Estimates for ideal, clean interfaces

## orthorhombic NiSi(111)/α-Ga(001) interface
ML-r2SCAN+rVV10 results
separation work: 2.5 J/m2

## rhombohedral Bi(011̄2)/cubic La(100) interface
ML-r2SCAN+rVV10 results
separation work: 2.3 J/m2

## rhombohedral B₁₃C₂(011̄2)/cubic YPd₃(111) interface
ML-r2SCAN+rVV10 results
separation work: 3.6 J/m2

## Pm-3m FeRh(110) on I41/amd WB(112)
ML-r2SCAN+rVV10 results
separation work: 4.4 J/m2

## WC-type ZrTe(101̄0)/chalcopyrite AgGaTe₂(101) interface
ML-r2SCAN+rVV10 results
remark: this method failed a lab check: work of separation
separation work: 0.3 J/m2

## hexagonal Ti(101̄1)/tetragonal Ni₂B(101) interface
ML-r2SCAN+rVV10 results
separation work: 4.9 J/m2

## Pm-3m SmRh(111) on P6222 NbSi2(0001)
ML-r2SCAN+rVV10 results
separation work: 3.8 J/m2

## cubic KMnF₃(111)/cuprite Cu₂O(111) interface
ML-r2SCAN+rVV10 results
separation work: 1.1 J/m2

## fcc Cu(111)/orthorhombic BaAu₂P₄(001) interface
ML-r2SCAN+rVV10 results
remark: this method failed a lab check: work of separation
separation work: 2.1 J/m2

## I4/mmm Mn2Au(001) on P4/mbm YB4(001)
ML-r2SCAN+rVV10 results
separation work: 3.7 J/m2

## Pm-3m ScRh3(111) on Fm-3m Na2S(111)
ML-r2SCAN+rVV10 results
remark: this method failed a lab check: work of separation
separation work: 0.7 J/m2

## tetragonal XeF₂(101)/PbFCl-type LaSF(101) interface
ML-r2SCAN+rVV10 results
separation work: 1.1 J/m2